CaTi2O5 (Pmmn) by ML-r2SCAN meta-GGA -> effective mass of holes 3.13 mₑ